{"compound": "Ca7Ga3", "space_group": "P63mc", "method": "ML-r²SCAN", "shear modulus [GPa]": 14}